Surrogate-model predictions

| crystal | theory | work of separation [J m⁻²] |
|---|---|---|
| tetragonal tungsten disilicide (001) covered by hexagonal palladium monotelluride (10-10) | ML-r²SCAN+rVV10 | 1.3 |
| orthorhombic ruthenium diboride (110) covered by hexagonal tungsten carbide (10-10) | ML-r²SCAN+rVV10 | 4 |
| cubic zinc aluminate (100) covered by cubic silicon(110) | ML-r²SCAN+rVV10 | 2.9 |
| tetragonal barium ditelluride (112) covered by cubic potassium hydride (110) | ML-r²SCAN+rVV10 | 0.7 |
| hexagonal technetium(0001) covered by orthorhombic tungsten ditelluride (001) | ML-r²SCAN+rVV10 | 1.7 |
| cubic trivanadium silicide (111) covered by tetragonal manganese aluminum (001) | ML-r²SCAN+rVV10 | 4.3 |
| hexagonal indium nitride (10-10) covered by trigonal titanium disulfide (0001) | ML-r²SCAN+rVV10 | 0.8 |
| monoclinic zirconium tritelluride (001) covered by hexagonal Mn5Ge3(10-10) | ML-r²SCAN+rVV10 | 0.9 |
| cubic potassium oxide (110) covered by monoclinic gallium oxide (100) | ML-r²SCAN+rVV10 | 0.9 |
| cubic germanium(110) covered by orthorhombic gold(III) oxide (110) | ML-r²SCAN+rVV10 | 3.7 |
| hexagonal magnesium(10-10) covered by cubic TmTl(111) | ML-r²SCAN+rVV10 | 1.6 |
| P-6m2 WN(10-10) on Fm-3m Co(110) | ML-r²SCAN+rVV10 | 3.1 |